Q: What does ML-r2SCAN+rVV10 give for Gd2Sn2O7 (110) (Fd-3m)/La2Zr2O7 (110) (Fd-3m)?
A: The interface dipole barrier is 0.22 eV.

Q: What does ML-r2SCAN+rVV10 give for NaRhO2 (10-14) (R-3m)/Tl2PtCl6 (100) (Fm-3m), lattice match 3?
A: The interface dipole barrier is -0.51 eV.

Task: estimate the ML-r2SCAN+rVV10 result for CsF (100) (Fm-3m)/ScAlCO (01-12) (R-3m).
Answer: interface dipole barrier -2.78 eV

Q: What does ML-r2SCAN+rVV10 give for TaN (100) (Fm-3m)/GeO2 (101) (P42/mnm)?
A: The interface dipole barrier is -2.49 eV.

Q: What does ML-r2SCAN+rVV10 give for Sn (100) (I41/amd)/CdF2 (111) (Fm-3m)?
A: The interface dipole barrier is -0.60 eV.

Q: What does ML-r2SCAN+rVV10 give for CuAl (001) (C2/m)/Mg3Sb2 (10-11) (P-3m1)?
A: The interface dipole barrier is 0.99 eV.

Task: estimate the ML-r2SCAN+rVV10 result for Sb2Te (0001) (P-3m1)/Zn3Mo2O9 (001) (P21/m).
Answer: interface dipole barrier -0.43 eV

Q: What does ML-r2SCAN+rVV10 give for ThN (111) (Fm-3m)/ZnGeO3 (0001) (R-3), lattice match 2?
A: The interface dipole barrier is 0.38 eV.

Q: What does ML-r2SCAN+rVV10 give for GaSb (100) (F-43m)/GeTe (110) (Fm-3m)?
A: The interface dipole barrier is -0.12 eV.

Q: What does ML-r2SCAN+rVV10 give for P42/nmc Zn3P2(101) on P21/c LaVO4(001)?
A: The interface dipole barrier is 0.33 eV.

Task: estimate the ML-r2SCAN+rVV10 result for CdSe (100) (F-43m)/RuGe (100) (P213).
Answer: interface dipole barrier 0.39 eV

Task: estimate the ML-r2SCAN+rVV10 result for TiO (20-1) (C2/m)/MgTe2O5 (110) (Pbcn), lattice match 2.
Answer: interface dipole barrier -1.53 eV

Q: What does ML-r2SCAN+rVV10 give for F-43m ZnS(110) on P41212 MgAs4(101)?
A: The interface dipole barrier is 0.34 eV.

Q: What does ML-r2SCAN+rVV10 give for ZnGeO3 (0001) (R-3)/NaF (100) (Fm-3m)?
A: The interface dipole barrier is 1.31 eV.

Q: What does ML-r2SCAN+rVV10 give for Fm-3m SrCl2(111) on Fdd2 Au2O3(110)?
A: The interface dipole barrier is -0.40 eV.

Task: estimate the ML-r2SCAN+rVV10 result for SbI3 (0001) (R-3)/BaSnO3 (100) (Pm-3m).
Answer: interface dipole barrier -0.42 eV

Task: estimate the ML-r2SCAN+rVV10 result for Fm-3m KBr(100) on C2/c CaGa4O7(100).
Answer: interface dipole barrier -1.57 eV

Q: What does ML-r2SCAN+rVV10 give for Cr5B3 (001) (I4/mcm)/Cu3MoSe4 (100) (P-43m)?
A: The interface dipole barrier is -0.11 eV.

Task: estimate the ML-r2SCAN+rVV10 result for Im-3m W(110) on Pn-3m Cu2O(110).
Answer: interface dipole barrier 0.90 eV

Task: estimate the ML-r2SCAN+rVV10 result for Ca2Si (011) (Pnma)/AgSbF6 (110) (Ia-3).
Answer: interface dipole barrier -2.99 eV

Task: estimate the ML-r2SCAN+rVV10 result for TmN (100) (Fm-3m)/AgInTe2 (001) (I-42d).
Answer: interface dipole barrier -1.93 eV

Task: estimate the ML-r2SCAN+rVV10 result for P4/nmm BiOBr(001) on Amm2 BaTiO3(100).
Answer: interface dipole barrier -0.57 eV

Task: estimate the ML-r2SCAN+rVV10 result for Cmcm SrSn(010) on Fm-3m BaS(100).
Answer: interface dipole barrier 0.06 eV

Task: estimate the ML-r2SCAN+rVV10 result for Fm-3m SrTe(100) on R-3c Ga2O3(01-12), fit 3.
Answer: interface dipole barrier -0.58 eV